Rough figures, taken from calculations and perturbed at random.

The predicted segregation energy (from the interior of Si0.5Ge0.5) for Pb in place of Ge or Si at the interface of Si0.5Ge0.5 on Si(111) (0.65×10¹⁴ per cm²) (remark: the alloy is an ordered stand-in), using approximate DFT-r2SCAN, is -0.15 eV.
The approximate DFT-HSE06 value of the transition level above valence band (-1/-2) for Hf on Al's site next to Mg on Al's site in theta-Al2O3 (C2/m) is about 6.27 eV.
For V_Al-mediated Hf_Al diffusion in corundum Al2O3 (R-3c, rhombohedral, -2 charge state), the top of the highest hop in which the guest moves expected from approximate DFT-r2SCAN is 2.06 eV.
Entry for substitutional P complexed with the H interstitial in C (Fd-3m, cubic): approximate DFT-HSE06 binding energy (positive if they attract) (between neutral defects) = about 2.92 eV.
We report the approximate DFT-HSE06 binding energy (positive if they attract) (Fermi level at mid-gap) for Ga-site Li complexed with the H interstitial in monoclinic Ga2O3 as about 1.41 eV.
This section concerns interfacial Sc occupying Al or Ga lattice sites in the Al0.5Ga0.5As/GaAs(001) heterostructure (areal density 1.56 × 10¹⁴ cm⁻²), whose segregation energy (from the interior of GaAs) in approximate DFT-HSE06 is -0.1 eV.
The approximate DFT-r2SCAN number for the segregation energy (from the interior of Si0.5Ge0.5) of the Si0.5Ge0.5/Si(001) heterojunction with S on an interfacial Ge or Si site (areal density 1.69 × 10¹⁴ cm⁻²) (remark: the alloy is an ordered stand-in) is -0.1 eV.
In approximate r2SCAN+rVV10 with HSE06 band edges, the hole barrier from the lower sheet into the upper associated with the 2D heterostructure SnO/CdBr2 (remark: this method failed a lab check: barrier for holes) is about -1.8 eV.
The approximate DFT-HSE06 result for the transition level below conduction band (0/-2) of Sn-site In complexed with Sn-site K in α-SnO (P4/nmm, tetragonal) is about 0.51 eV.
For Ni migration by the interstitial mechanism in GaN (P63mc, wurtzite, charge +2, unpaired electrons: 2), approximate DFT-r2SCAN gives the upper bound on the migration barrier (in all three dimensions) as 1.65 eV.
The approximate r2SCAN+rVV10 with HSE06 band edges prediction for the hole barrier of a NbN(100) contact to BiOI monolayer (remark: this method failed a lab check: a barrier's change between two contacts, against spectra) is about 3.00 eV.
According to approximate DFT-HSE06, the transition level below conduction band (+1/0) for the Zn vacancy in O1 Zn1 equals about 2.52 eV.
